Surrogate-model predictions for known or invented materials

[ML-DFT-r2SCAN] ScAl4N5 (No. 87): shear modulus = 202 GPa
[ML-DFT-r2SCAN] Sc2B (No. 166) (remark: without LO-TO splitting): top optical phonon = 490 cm⁻¹
[ML-DFT-r2SCAN] a-Nb22.1Sr11.4O66.6 (remark: a learned potential made the glass): static dielectric constant = 18
[ML-DFT-r2SCAN] amorphous SiO2/HfO2 stack with an oxide layer whose cations are 75% vanadium and 25% carbon (remark: a learned potential made the glass; this method failed a lab check; the HfO2 is largely crystalline): threshold shift = -0.28 V
[ML-DFT-r2SCAN] Zr (P63/mmc), dilute P solute: heat of solution from its element = -1.5 eV
[ML-r²SCAN+rVV10] bilayer GaPbTe (remark: this method failed a lab check): work of separation = 0.26 J/m²
[ML-DFT-HSE06] TiBi2O5 (100) surface (No. 36), from the bulk band edges: ionization potential = 7.9 eV
[ML-r²SCAN+rVV10] a-CoS9 (remark: a learned potential made the glass): formation energy = 0.0 eV/atom
[ML-r²SCAN+rVV10 with HSE06 band edges] Fm-3m Li2Te(110) on P-3m1 ZrSe2(0001), fit 2: valence offset (film less substrate) = 0.3 eV
[ML-r²SCAN+rVV10] P6/mmm TaB2(0001) on Pnma Sb2Se3(100) (remark: this method failed a lab check): work of separation = 2.8 J/m²
[ML-HSE06+SOC] GaSb0.75As0.25/In0.0625Al0.4375Ga0.5As0.5P0.5 heterojunction on a (001) GaAs substrate (remark: this method failed a lab check): hole barrier from the first layer into the second = 1.3 eV
[ML-r²SCAN+rVV10] AgCuPtS2 (Pmm2): predicted band gap = 0.0 eV
[ML-DFT-r2SCAN] Ti2LaSrO5N (No. 15): mean electron mass = 1.1 electron masses
[ML-DFT-r2SCAN] TaNb17Si6MoIr2 (No. 8): energy of formation = -0.5 eV per atom
[ML-r²SCAN+rVV10] two-layer SrCu3Cl2(OH)6 (remark: this method failed a lab check): work of separation = 0.73 J/m²
[ML-r²SCAN+rVV10] Ba10Ca5Zn9 (P4/mmm): energy of formation = -0.1 eV per atom
[an ML model of a dielectric-dependent hybrid+SOC] barium titanate/Sr0.5Ba0.5TiO3 heterojunction on a (001) NdGaO3 substrate (remark: this method failed a lab check): hole barrier from the first layer into the second = 0.1 eV
[ML-DFT-r2SCAN] AgLaSbO (No. 129): plasma frequency = 3.6 eV
[ML-HSE06+SOC] Al0.6875In0.3125P/Ga0.8125Al0.1875As heterojunction on a (110) GaAs substrate (remark: this method failed a lab check): hole barrier from the first layer into the second = -0.7 eV
[ML-r²SCAN+rVV10] K2Se (potassium selenide) (No. 225), (211) facet: surface energy = 0.4 J/m²
[ML-DFT-r2SCAN] Al2BeC2 (103) surface (No. 115): ionization potential = 4.3 eV
[ML-DFT-HSE06] C13H10ClI2N (C2/c): predicted band gap = 3.5 eV
[ML-DFT-r2SCAN] Gd2AlTaO7 (Imma), (100) surface: surface energy = 1.5 J/m²
[ML-r²SCAN+rVV10] a-SbSeS (atomic ratio Sb:Se:S = 33:38:29) (remark: a learned potential made the glass): Young's modulus = 20 GPa